Estimates, from a fitted model

For each compound: ML-estimated volume per atom [Å³]; ML-estimated linear thermal expansion coefficient [×10⁻⁶ K⁻¹]
CdGa4Bi4Sb4Te7 31.1 14
SrYbGe4N7 12.85 5.9
Ni2H4C6BrN5 12.76 18
CsTa6Br11 28.5 25
Nb2Y2CaO9 12.68 10
TeIO2F6 15.69 27
R-3 TiZr6S8 18.58 11
Sr0.8Mn0.2S 25.3 14
Eu2Tl3CuSe12 26.6 15
Li2Rh 13.66 21
BaGd2Se4 28.6 13
Si0.95Ge0.05O2 12.86 12
Fe2GaScO6 10.73 9
MnH4InSeN 14.35 17
ErGa9SbRuPt15 15.85 11
Sr2CaMgAl2F14 12.54 16
CuAl0.9Ga0.1O2 10.30 7.3
LiGdP2S7 21.9 15
orthorhombic Dy2Hf3C2 (#65) 19.17 6.8
NaAl4W3Ir2O20 10.79 6.5
Rb3ClO5 19.12 42
Cs2YC5N6O 20.7 17
Sm2Hf2O7 13.51 8
Li2CuSi3O8 11.42 9